crystal; functional; remark; estimated Tauc gap energy ET [eV]
amorphous 52.5Nb2O5-16.9La2O3-16.9SiO2-13.6TiO2 (mol%); ML-r2SCAN with HSE06's shift; "a learned potential made the glass; this method failed a lab check"; 4.3
amorphous 69.5La2O3-30.5TiO2 (mol%); ML-r2SCAN with HSE06's shift; "a learned potential made the glass; this method failed a lab check"; 4.7